Estimates from a network trained on simulations

- Hf3Ti9B2N5 [No. 147]: ML-r2SCAN Debye velocity 4.48 km s⁻¹
- NdLu3Si6N12 [No. 4]: ML-r2SCAN Debye velocity 4.48 km s⁻¹
- intermetallic Sc3MnPd2Ga3 [No. 189]: ML-r2SCAN Debye velocity 2.91 km s⁻¹
- ordered ZrGe0.25Si0.75 [No. 6]: ML-r2SCAN Debye velocity 4.39 km s⁻¹